Surrogate-model predictions

- 4H-SiC (P6₃mc, #186), cadmium-gold pair (Cd_{Si}–Au_{C}): surrogate hybrid DFT (HSE06) complex binding energy (Au_{C}⁺ + Cd_{Si}⁰ → (Au_{C}-Cd_{Si})⁺, energy released on pairing) 2.23 eV
- β-Si₃N₄, manganese-chromium pair (Mnᵢ–Crᵢ): ML-estimated hybrid DFT (HSE06) complex binding energy (Crᵢ⁰ + Mnᵢ⁰ → (Crᵢ-Mnᵢ)⁰, energy released on pairing) 1.25 eV
- CaF₂ (Fm3̄m, #225), rhenium-nitrogen pair (Re_{Ca}–N_{F}): ML-predicted hybrid DFT (HSE06) complex binding energy (N_{F}²⁻ + Re_{Ca}⁺ → (N_{F}-Re_{Ca})⁻, energy released on pairing) 2.71 eV
- 2H-WS₂ (P6₃/mmc, #194), fluorine-carbon pair (Fᵢ–C_{S}): ML-estimated hybrid DFT (HSE06) complex binding energy (neutral defects, energy released on pairing) 0.55 eV
- zinc-blende ZnS (F4̄3m, #216), oxygen-fluorine pair (O_{S}–F_{S}): ML-hybrid DFT (HSE06) complex binding energy (neutral defects, energy released on pairing) 0.33 eV
- zinc-blende GaP (F-43m), Ge on Ga's site next to a vacancy of Ga: estimated hybrid DFT (HSE06) complex binding energy (Ge_{Ga}⁺ + v_{Ga}⁻ → (Ge_{Ga}-v_{Ga})⁰, energy released on pairing) 0.56 eV
- cubic diamond (C), chlorine-sulfur pair (Clᵢ–S_{C}): estimated hybrid DFT (HSE06) complex binding energy (S_{C}⁰ + Clᵢ⁰ → (S_{C}-Clᵢ)⁰, energy released on pairing) 2.31 eV
- wurtzite ZnO (P63mc), Be on Zn's site next to interstitial Mn: surrogate hybrid DFT (HSE06) complex binding energy (Fermi energy at the conduction band edge, energy released on pairing) 0.55 eV
- α-GaN, nitrogen-carbon pair (Nᵢ–C_{N}): ML-hybrid DFT (HSE06) complex binding energy (C_{N}⁻ + Nᵢ⁺ → (C_{N}-Nᵢ)⁰, energy released on pairing) 1.38 eV
- sapphire (Al₂O₃), beryllium-manganese pair (Beᵢ–Mn_{Al}): ML-predicted hybrid DFT (HSE06) complex binding energy (Fermi energy at the conduction band edge, energy released on pairing) 1.08 eV
- rhombohedral LaAlO₃ (R3̄c, #167), cadmium-carbon pair (Cd_{La}–C_{O}): surrogate hybrid DFT (HSE06) complex binding energy (C_{O}⁰ + Cd_{La}⁻ → (C_{O}-Cd_{La})⁻, energy released on pairing) 0.66 eV
- cubic CdTe, yttrium-calcium pair (Y_{Cd}–Ca_{Cd}): estimated hybrid DFT (HSE06) complex binding energy (Ca_{Cd}⁰ + Y_{Cd}⁺ → (Ca_{Cd}-Y_{Cd})⁺, energy released on pairing) 0.02 eV
- HfSiO4 (I41/amd), Mg on Hf's site next to Nb on Hf's site: ML-predicted hybrid DFT (HSE06) complex binding energy (Mg_{Hf}²⁻ + Nb_{Hf}⁺ → (Mg_{Hf}-Nb_{Hf})⁻, energy released on pairing) 0.75 eV
- HfO2 (Pca21), vacancy of Hf next to interstitial Ni: ML-estimated hybrid DFT (HSE06) complex binding energy (v_{Hf}⁴⁻ + Niᵢ⁻ → (v_{Hf}-Niᵢ)⁵⁻, energy released on pairing) 0.92 eV
- cassiterite (SnO₂), potassium-chlorine pair (K_{Sn}–Cl_{O}): ML-predicted hybrid DFT (HSE06) complex binding energy (Cl_{O}⁺ + K_{Sn}⁰ → (Cl_{O}-K_{Sn})⁺, energy released on pairing) 1.61 eV
- zircon-type ZrSiO₄, scandium-rhenium pair (Sc_{Zr}–Re_{Zr}): surrogate hybrid DFT (HSE06) complex binding energy (neutral defects, energy released on pairing) 3.79 eV
- alpha-quartz GeO2 (P3121), interstitial C next to interstitial H: surrogate hybrid DFT (HSE06) complex binding energy (Cᵢ⁰ + Hᵢ⁺ → (Cᵢ-Hᵢ)⁺, energy released on pairing) 1.65 eV
- cubic BAs (F-43m), Mg on B's site next to S on As's site: ML-predicted hybrid DFT (HSE06) complex binding energy (neutral defects, energy released on pairing) 3.22 eV
- rutile TiO2 (P42/mnm), Ba on Ti's site next to La on Ti's site: surrogate hybrid DFT (HSE06) complex binding energy (Ba_{Ti}⁰ + La_{Ti}⁻ → (Ba_{Ti}-La_{Ti})⁻, energy released on pairing) 0.32 eV
- c-In₂O₃, lithium-carbon pair (Liᵢ–Cᵢ): ML-estimated hybrid DFT (HSE06) complex binding energy (Fermi energy at the conduction band edge, energy released on pairing) 0.46 eV
- baddeleyite (ZrO₂), chromium-fluorine pair (Crᵢ–F_{O}): surrogate hybrid DFT (HSE06) complex binding energy (F_{O}⁰ + Crᵢ⁻ → (F_{O}-Crᵢ)⁻, energy released on pairing) 0.55 eV
- HfZrO₄ (Pc, #7), selenium-aluminum pair (Se_{O}–Al_{Hf}), ordered mixed crystal: ML-predicted hybrid DFT (HSE06) complex binding energy (neutral defects, energy released on pairing) 1.94 eV
- monoclinic Ga₂O₃, sulfur-manganese pair (S_{O}–Mn_{Ga}): ML-hybrid DFT (HSE06) complex binding energy (Mn_{Ga}⁺ + S_{O}²⁺ → (Mn_{Ga}-S_{O})³⁺, energy released on pairing) 0.06 eV
- h-BN (P63/mmc), Ag on B's site next to S on N's site: ML-estimated hybrid DFT (HSE06) complex binding energy (neutral defects, energy released on pairing) 5.59 eV